Surrogate-model predictions

Task: estimate the surrogate r²SCAN+rVV10 result for a film of Zr3Te(100) on zinc indium selenide (001) (remark: this method failed a lab check: work of separation).
Answer: work of separation 2.37 J/m²